Predictions of a model fitted to DFT for real and hypothetical materials:

ML-r2SCAN+rVV10 run on InICl2 (P-1) finished: hole eff. mass = 2.19 m₀